Cu2Ni2Bi12RhO4 in C2/m by ML-r²SCAN+rVV10 => estimated band gap 0.00 eV